Calculated results with some random noise added

monoclinic HfO2, complex of fluorine on the oxygen site and lanthanum at a hafnium site by approximate HSE06 → 0/-2 transition level relative to the CBM (downward) 0.09 eV